Within ML-HSE06 + SOC, the SiGe (Ge content 78.125%)/GaAs heterojunction (substrate: GaAs(001)) (remark: this method failed a lab check) is found to have a conduction band offset ΔE_c (positive if lower in Si0.21875Ge0.78125) of -0.01 eV. Within ML-DFT-r2SCAN, a-Ge12Se29S59 (at.%) (remark: a learned potential made the glass) is found to have a static dielectric constant of 5.74. Within ML-DFT-r2SCAN, AlCa2Ga3Sn4 [P-4m2] is found to have an intraband plasma frequency of 5.39 eV. Within ML-DFT-HSE06, As2Cd6Cl3P [C2/m] is found to have a predicted band gap of 1.61 eV.